Output of a DFT surrogate for materials that may not exist

ML-r2SCAN run on crystalline W3VC4 deposited on a-HfSiO4, with 2 O/nm² at the interface (remark: a learned potential made the glass; this method failed a lab check) finished: metal gate effective work function = 5.27 eV
ML-HSE06 + SOC run on AlSb/AlxGa1−xSb (x = 0.75) heterojunction on InP(001) (remark: this method failed a lab check) finished: band offset CBM(Al0.75Ga0.25Sb) − CBM(AlSb) = 0.02 eV